Approximate values: calculated results with some random noise added.

This section concerns N on O's site next to Si on Ge's site in rutile GeO2 (P42/mnm), whose E(0/-) - E_VBM in approximate HSE06 is about 2.82 eV.
Within approximate r2SCAN, the upper-bound migration barrier for 2D percolation within the (1 0 0) plane for vacancy-assisted diffusion of substitutional S on O sites in ZrO2 (zirconium oxide) (P21/c, no. 14, monoclinic, q=0) (remark: In HSE06, in the smaller cell, the end of a hop relaxed to below the form that HSE06's barrier counts from, so that barrier may be too low by about 0.1 eV) comes to about 2.1 eV.
Going by approximate r2SCAN, the segregation energy from bulk Al0.5Ga0.5As for the Al0.5Ga0.5As/GaAs(001) heterojunction with an interfacial F interstitial (0.78×10¹⁴ cm⁻²) should be 0.0 eV.
[approximate r2SCAN] The migration energy (E_m) for three-dimensional transport for Ta migration by the vacancy mechanism in Ni (Fm-3m, fcc, on Ni's site, paired with a vacancy of Ni) is 1.2 eV.
We report the approximate r2SCAN E_b (positive if bound) for Sc(Hf)[-] + Ta(Hf)[3-] -> (Sc(Hf)–Ta(Hf))[4-] for the Ta–Sc complex (TaHf–ScHf) in HfZrO4 (hafnium zirconium oxide) (Pc, no. 7, ordered alloy phase) (remark: some electrons of Sc_Hf–Ta_Hf(-4) may be the host's own; some electrons of Ta_Hf(-3) may be the host's own) as 0.0 eV.
We consider the vacancy–Li complex (VZn–LiZn) in InGaZnO4 (indium gallium zinc oxide) (P2/m, no. 10, ordered alloy phase) (remark: the host may rearrange around Li_Zn–v_Zn(0); the host may rearrange around v_Zn(+1); a lower state of v_Zn(+1) may be missing), for which the approximate r2SCAN E_b (positive if bound) for Li(Zn)[-] + V(Zn)[+] -> (Li(Zn)–V(Zn))[0] is about 0.8 eV.
The approximate r2SCAN+rVV10 result for the work of separation W_sep of LuRh2(100) on top of YB2(10-11) is 3.20 J/m^2.
Checked the approximate HSE06 E_b (positive if bound) for neutral defects for the Sn–O complex (SnIn–OP) in zinc-blende InP and got about 0.97 eV.
Going by approximate HSE06, the E_CBM - E(+/0) for the F–F complex (FS–FS) in 2H-MoS2 (P63/mmc, no. 194) should be about 1.05 eV.
Checked the approximate r2SCAN lowest energy found relative to the nearest-neighbour configuration for defects 3.08 Å apart in charge state +1 for the Y–O complex (YAl–ON) in 2H-AlN and got about 0.9 eV.
Question: For wide sample 3 of the Si/amorphous Ti0.50Si0.50 interface with Ga in place of Si at site 6 of layer 2 (surrounded by 2 Ti and 4 Si), what is the energy of segregation from the bulk in approximate r2SCAN (VASP, relaxed)? Answer: -0.97 eV.
Approximate HSE06 + SOC | a Si0.46875Ge0.53125/Ge heterostructure on a (001) Ge substrate | E_v(first layer) - E_v(second layer) | about -0.31 eV
This section concerns the Y–C complex (YZr–CO) in HfZrO4 (hafnium zirconium oxide) (Pc, no. 7, ordered alloy phase), whose E_b (positive if bound) for neutral defects in approximate HSE06 is about 2.70 eV.
Turning to vacancy-assisted diffusion of substitutional Pt on Rh sites in Rh (Fm-3m, no. 225, fcc), the approximate r2SCAN diffusional activation energy amounts to 3.80 eV.
